Output of a DFT surrogate for possibly hypothetical materials:

Within ML-hybrid DFT (HSE06), RbLiHfBeSe4 in P-1 is found to have a predicted least direct gap of 2.06 eV. Within ML-DFT (r2SCAN), CsSnF5 in C2/c is found to have a predicted least direct gap of 5.79 eV. Within ML-hybrid DFT (HSE06), Ba3Dy6V2Pd3O20 in R-3c (remark: 4f levels left out) is found to have a predicted least direct gap of 2.97 eV. CdCl2 in P-3m1 was studied in ML-GW (G0W0@r²SCAN), where its predicted least direct gap equals 6.40 eV. Within ML-r²SCAN+rVV10, LiTe3 in P2_1 is found to have a predicted least direct gap of 0.46 eV. CsTlPd2Cl6 in Pnma was studied in ML-hybrid DFT (HSE06), where its predicted least direct gap equals 2.23 eV. BaCa(O2)2 in P2_1/c was studied in ML-hybrid DFT (HSE06), where its predicted least direct gap equals 4.80 eV. Ba5PtO6 in P2_13 was studied in ML-DFT (r2SCAN), where its predicted least direct gap equals 2.42 eV. ScAsN2 in R3m was studied in ML-hybrid DFT (HSE06), where its predicted least direct gap equals 2.64 eV. Th4GeSe6 in Cc was studied in ML-hybrid DFT (HSE06), where its predicted least direct gap equals 0.75 eV. KPCl6 in P21/c was studied in ML-r²SCAN+rVV10, where its predicted least direct gap equals 2.64 eV. BaAl2Te2O8 in P-3 was studied in ML-DFT (r2SCAN), where its predicted least direct gap equals 4.46 eV. SrBi15Ti12O48 in P1 was studied in ML-DFT (r2SCAN), where its predicted least direct gap equals 0.51 eV. Within ML-r²SCAN+rVV10, MgBe14CoPC5N6 in Pmn2_1 is found to have a predicted least direct gap of 0.86 eV. Within ML-hybrid DFT (HSE06), InSb3(VO4)6 in Pc is found to have a predicted least direct gap of 4.01 eV. Within ML-DFT (r2SCAN), Th2COTe in P3m1 is found to have a predicted least direct gap of 1.21 eV. Within ML-hybrid DFT (HSE06), SrTaSnN3 in Pmc2_1 is found to have a predicted least direct gap of 2.41 eV. Bi2MoO6 in C2/c was studied in ML-GW (G0W0@r²SCAN), where its predicted least direct gap equals 3.43 eV. Ti2Tl4Ag4Te7S in Pnnm was studied in ML-r²SCAN+rVV10, where its predicted least direct gap equals 1.08 eV. Within ML-hybrid DFT (HSE06), cesium aluminum molybdate in P-3m1 is found to have a predicted least direct gap of 5.59 eV. Within ML-hybrid DFT (HSE06), MgZn2TeSe2 in Cmc2_1 is found to have a predicted least direct gap of 2.72 eV. C16H14I2N2 in P21/c was studied in ML-r²SCAN+rVV10, where its predicted least direct gap equals 3.12 eV. C14H28Cd2Te20 in P-1 was studied in ML-hybrid DFT (HSE06), where its predicted least direct gap equals 1.70 eV. Within ML-hybrid DFT (HSE06), V3Sb(PO4)6 in P1 is found to have a predicted least direct gap of 1.97 eV. LiSrZnAlO4 in I-4 was studied in ML-r²SCANh, where its predicted least direct gap equals 5.10 eV. Cr9(PO4)8 in P-1 was studied in ML-hybrid DFT (HSE06), where its predicted least direct gap equals 2.21 eV. Within ML-GW (G0W0@r²SCAN), Cd2SnGeP4 in I-4 is found to have a predicted least direct gap of 1.40 eV. Within ML-hybrid DFT (HSE06), CaMgSi4O10 in P4/ncc is found to have a predicted least direct gap of 6.64 eV. PtVO4 in I-4 was studied in ML-hybrid DFT (HSE06), where its predicted least direct gap equals 2.13 eV. Y3Sc2Ge12N19 in Pnma was studied in ML-DFT (r2SCAN), where its predicted least direct gap equals 1.72 eV. Within ML-DFT (r2SCAN), Ca2PtReO6 in P2_1/c is found to have a predicted least direct gap of 0.62 eV. SbB3O6 in C222_1 was studied in ML-hybrid DFT (HSE06), where its predicted least direct gap equals 5.91 eV.